Estimates from a network trained on simulations for possibly hypothetical materials (not calculations)

Calculations on amorphous Sr0.6Ti0.4O1.4 on monolayer MoS2 with ML-r2SCAN with hybrid band edges (remark: a learned potential made the glass; this method failed a lab check) yield a conduction band offset (barrier for electrons) of 3.4 eV.

Calculations on amorphous Al₀.₈Hf₀.₂O₁.₆ on a MoS₂ monolayer substrate with ML-r2SCAN with hybrid band edges (remark: a learned potential made the glass; this method failed a lab check) yield a conduction band offset (barrier for electrons) of 2.3 eV.